Predictions of a model fitted to DFT for known or invented materials (not first-principles results).

* YZnBi (P4/mmm): ML-r2SCAN, quasi-harmonic to first order mean linear thermal expansion coefficient at 300 K from r2SCAN 18.3 ×10⁻⁶ K⁻¹
* CaIr₂Zn₂ (P4/mbm): ML-r2SCAN ħω_p 3.05 eV
* NbAgAs (Pnma), (100) facet: ML-r2SCAN work function Φ 4.36 eV
* stack of two V₂NiTe₆ monolayers: ML-r2SCAN+rVV10 (remark: this method failed a lab check) reversible work of separation per unit interface area 0.377 J m-2
* amorphous Sb27Ge19S54: an ML model of a learned potential dens. 3.79 g/cm3
* cubic NaCl (110) on rhombohedral InF₃ (01-12): ML-r2SCAN+rVV10 with HSE06 band edges hole barrier from NaCl into InF₃ 2.78 eV
* ordered Cd₀.₇₅Zn₀.₂₅Se (P-43m): ML-r2SCAN and r2SCAN+rVV10 static dielectric constant ε0 9.9
* Pd₂GeTe₃ (Cc): ML-r2SCAN+rVV10 formation enthalpy -0.25 eV atom⁻¹